{"formula": "β-Al1.5In0.5O3/β-Al1.25Ga0.75O3 on β-Al0.5Ga1.5O3(010)", "xc": "an ML model of a dielectric-dependent hybrid+SOC", "remark": "this method failed a lab check", "conduction band offset ΔE_c (positive if lower in β-Al1.5In0.5O3) [eV]": 0.56}
{"formula": "c-BN(001)/PtSn interface", "xc": "ML-r2SCAN with HSE06 band edges", "remark": "this method failed a lab check", "n-type Schottky barrier [eV]": 3.35}
{"formula": "trigonal Cd5As4O15", "sg": "P-3c1, #165", "xc": "ML-HSE06", "electronic contribution to the dielectric constant": 3.64}
{"formula": "trigonal Ge3Pd2AuBN2 (0001)", "sg": "P-3m1, #164", "xc": "ML-RPBE", "RPBE-calculated fluorine adsorption energy ΔE_F* [eV]": 0.64}
{"formula": "CsAgO", "sg": "I4/mmm", "case": "Br on O's site", "xc": "ML-r2SCAN+rVV10 with HSE06 band edges", "remark": "further charges may be stable", "(0/−) defect level above the top of the valence band [eV]": 2.17}
{"formula": "monoclinic Y6O13H2", "sg": "C2/m, #12", "case": "evaluated at temperature T = 300 K", "xc": "ML-r²SCAN", "isotopically pure κ_ph [W/mK]": 5.6}
{"formula": "glassy Te0.69Ti0.31O2", "xc": "ML-r2SCAN with HSE06's shift", "remark": "a learned potential made the glass; this method failed a lab check", "estimated Tauc gap [eV]": 3.55}
{"formula": "rhombohedral Rh3Ni3S8", "sg": "R-3m, #166", "xc": "ML-r²SCAN", "enthalpy of formation [eV atom⁻¹]": -0.54}
{"formula": "β-Al0.5Ga1.5O3/β-Al1.25Ga0.75O3 on β-Al0.5In0.5GaO3(−201)", "xc": "an ML model of a dielectric-dependent hybrid+SOC", "remark": "this method failed a lab check", "conduction band offset ΔE_c (positive if lower in β-Al0.5Ga1.5O3) [eV]": 0.66}
{"formula": "monoclinic NiCu2GeO5", "sg": "C2/m, #12", "case": "Cu vacancy hopping, ion charge: 3, path: the easiest", "xc": "ML-r2SCAN on a learned potential's paths", "migration barrier [eV]": 0.98}
{"formula": "orthorhombic NiSi(011)/rhombohedral RbTbSe2(0001) interface", "xc": "ML-r2SCAN+rVV10", "remark": "this method failed a lab check", "separation work [J m-2]": 0.37}
{"formula": "F-43m InSb(110) on P6/mmm TiB2(10-12)", "xc": "ML-r2SCAN+rVV10", "remark": "this method failed a lab check", "separation work [J m-2]": 2.13}
{"formula": "amorphous Sb14Sn4Se82", "xc": "ML-r2SCAN+rVV10", "remark": "a learned potential made the glass", "ΔE_f [eV atom⁻¹]": -0.03}
{"formula": "amorphous Co65La21Si14 oxide", "xc": "ML-r2SCAN+rVV10", "remark": "a learned potential made the glass", "elastic modulus [GPa]": 85}
{"formula": "MoCaC", "sg": "Fdd2", "xc": "ML-r²SCAN", "bulk modulus B [GPa]": 91}
{"formula": "orthorhombic VTi2AlO8", "sg": "Pmma, #51", "xc": "ML-r2SCAN+rVV10", "bulk modulus B [GPa]": 217}
{"formula": "triclinic Li8P2Se", "sg": "P-1, #2", "xc": "ML-r²SCAN", "static relative permittivity": 14.8}
{"formula": "Co2GeO6", "sg": "P42/mnm", "case": "(102) surface", "xc": "ML-RPBE", "RPBE-calculated carbon adsorption energy ΔE_C* [eV]": 2.91}
{"formula": "Ge(110)/NbZn3 interface", "xc": "ML-r²SCAN", "areal energy density of the interface [J m-2]": 0.95}
{"formula": "hexagonal ScHSe", "sg": "P-6m2, #187", "xc": "ML-r2SCAN+rVV10", "bulk modulus B [GPa]": 103}
{"formula": "monoclinic PdO2", "sg": "C2/c, #15", "case": "neutral v_Pd, Pd-rich limit", "xc": "ML-r²SCAN", "formation energy [eV]": 5.59}
{"formula": "β-Ga2O3(001)/CoSi interface", "xc": "ML-r²SCAN", "areal energy density of the interface [J m-2]": 1.84}
{"formula": "amorphous Si81Mg19 oxynitride with 14% N", "xc": "an ML model of a learned potential", "mass per unit volume [g/cm3]": 2.47}
{"formula": "cubic Zn8C7", "sg": "P4332, #212", "xc": "ML-r²SCAN", "remark": "without LO-TO splitting", "maximum zone-center phonon frequency (no LO-TO splitting) [1/cm]": 1422}